# Surrogate-model predictions for possibly hypothetical materials

formula  symmetry  functional  unscreened plasma frequency [eV]
Y2Mg10MnRh  Fmmm  ML-r²SCAN  3.36
YHf3N4  Cmmm  ML-r²SCAN  7.17
ZrVMn  Imma  ML-r²SCAN  3.03
HfFeB4  Cmmm  ML-r²SCAN  2.82
Ba2ScPd3Mo4  I-4m2  ML-r²SCAN  2.94
Pd5Pt5In2  C2/m  ML-r²SCAN  4.18
Y6AgGe2  Immm  ML-r²SCAN  1.36
Y12Cu6Sn  Im-3  ML-r²SCAN  1.56
Ra4Bi3SnO12  Im-3m  ML-r²SCAN  2.61
VIn2Pd9  P4/mmm  ML-r²SCAN  3.17
Ca2Au6Al3  Amm2  ML-r²SCAN  4.18
Sc3PdCu2Al3  P-62m  ML-r²SCAN  4.03
ScZn2  P6_3/mmc  ML-r²SCAN  3.55
BaNiIr4  Immm  ML-r²SCAN  3.72
MgAg3Au  Cmcm  ML-r²SCAN  7.34
Rh4MgNi  I422  ML-r²SCAN  4.01
LaTiSi3  P6_3/mmc  ML-r²SCAN  2.86
ScNi4Ga2Al  R-3m  ML-r²SCAN  5.42
BaCoRuB2  I-4m2  ML-r²SCAN  3.08
Sr2Al3Sn  R-3m  ML-r²SCAN  4.77
La5Mg4Sn  P4/mmm  ML-r²SCAN  2.52
Ti14CrMoC8N8  Pnma  ML-r²SCAN  2.82
MgNb3In4Au7  P1  ML-r²SCAN  3.29
Hf4SmIn3  P4/mmm  ML-r²SCAN  3.51